Machine-learning estimates, not calculations

cubic PbTe (100) covered by WC-type MoP (0001); ML-r²SCAN+rVV10 (remark: this method failed a lab check: work of separation); interface separation energy: 2.7 J m-2